These calculated values have been blurred a little, so none is exact

compound, space group, case, method, remark, result
α-quartz SiO2, P3221, Al on Si's site next to B on Si's site, approximate HSE, the host may rearrange around Al_Si–B_Si(+1), binding energy (positive if they attract) (Al_Si(0) + B_Si(+1) → Al_Si–B_Si(+1)) 1.15 eV
corundum (alumina), -, Zn-for-Al substitution adjacent to a Zr-for-Al substitution (Zn_Al–Zr_Al), approximate HSE, -, binding energy (positive if they attract) (Zn_Al(-1) + Zr_Al(+1) → Zn_Al–Zr_Al(0)) 1.09 eV